Surrogate-model predictions

[ML-estimated HSE06] hexagonal La2O3, N-on-O substitution with the Mn interstitial as its nearest neighbour: binding energy evaluated at mid-gap = 1.13 eV
[ML-estimated HSE06] HfZrO4 (Pc), Sc-on-Hf substitution with W substituting for Hf as its nearest neighbour, an ordered alloy (remark: shallow levels aren't counted): energy of the +2/+1 transition below the conduction band bottom = 5.16 eV
[ML-HSE06] monoclinic HfO2 (P21/c), B at a Hf site next to W on the Hf site (remark: shallow levels aren't counted): ε(-1/-2) − E_V = 4.97 eV
[ML-estimated HSE06] sinoite (Si2N2O), F_O-Zr_Si complex: binding energy (positive if they attract) (F_O(+1) + Zr_Si(0) → F_O–Zr_Si(+1)) = 0.82 eV
[surrogate HSE06] monoclinic ZrO2, complex of Li replacing a Zr atom and Sc replacing a Zr atom: binding energy (Fermi level at mid-gap) = -0.44 eV
[ML-HSE06] 4H-SiC, complex of a Ge atom occupying a C site and Lu in place of one Si atom (remark: shallow levels aren't counted): transition level below conduction band (+2/+1) = 2.86 eV
[ML-estimated r2SCAN] GeO2, Cd(i) carrying total charge +2, rutile: diffusion barrier = 0.23 eV
[ML-HSE06] zinc-blende SiGe (F-43m), vacant Si site in the first coordination shell of the Ge_i defect, an ordered alloy: binding energy (positive if they attract) (v_Si(-1) + Ge_i(+2) → v_Si–Ge_i(+1)) = 2.74 eV
[surrogate HSE06] β-Ga2O3, Te at a site normally held by O immediately neighbouring W substituting for Ga: pair binding energy at total charge +1 = 0.19 eV
[estimated r2SCAN] silicon, 0 state of Bi on Si moving with a neighbouring V_Si: long-range migration barrier = 1.94 eV
[surrogate HSE06] wurtzite GaN, complex of Se at a site normally held by N and In at a site normally held by Ga at nearest-neighbour separation: binding energy associated with In_Ga(0) + Se_N(+1) → In_Ga–Se_N(+1) = -0.19 eV
[ML-predicted HSE06] diamond-cubic Ge (Fd-3m), substitutional C on the Ge sublattice paired with substitutional F on the Ge sublattice: binding energy at E_F = the conduction band's bottom = 0.93 eV